Properties predicted by machine learning for known or invented materials:

Calculations on GaGe2Pd6 [P-62m] with ML-DFT-r2SCAN yield an absorptive part of the interband relative permittivity at 0.75 eV of 22.6.
With ML-DFT-r2SCAN, we obtain for CaAuAl [P3m1] an absorptive part of the interband relative permittivity at 0.75 eV of 26.6.